Rough figures, taken from calculations and perturbed at random.

Note on a cubic MgSe(100)/orthorhombic Ca2Ge(001) stack: valence offset (film less substrate) with approximate r²SCAN+rVV10 with HSE06 band edges is about -2.6 eV.
Going by approximate r²SCAN+rVV10 with HSE06 band edges, the valence offset (film less substrate) for P63/mmc MoS2(0001) on Pna21 CdP2(100) should be about -0.8 eV.
Approximate r²SCAN+rVV10 with HSE06 band edges | a monoclinic LuTaO4(010)/tetragonal BaWO4(101) stack | valence offset (film less substrate) | -0.7 eV
Approximate r²SCAN+rVV10 with HSE06 band edges puts the valence offset (film less substrate) for a tetragonal CuGaSe2(101)/tetragonal InGaAs2(100) [zincblende (110)] stack at about -0.5 eV.
Density functional theory with approximate r²SCAN+rVV10 with HSE06 band edges puts the valence offset (film less substrate) for a rhombohedral LaSb5O12(10-11)/olivine-type Ca2GeO4(101) stack at 0.6 eV.
The valence offset (film less substrate) for P4/nmm Bi2OS2(001) on P63/mmc Al5C3N(0001), according to approximate r²SCAN+rVV10 with HSE06 band edges, is -0.74 eV.
The value we adopt for the approximate r²SCAN+rVV10 with HSE06 band edges valence offset (film less substrate) of a cubic LiBr(100)/orthorhombic GeS(001) stack is about -2.57 eV.
The approximate r²SCAN+rVV10 with HSE06 band edges prediction for the valence offset (film less substrate) of a tetragonal SnO(001)/orthorhombic SrSnO3(010) stack is about 3.09 eV.
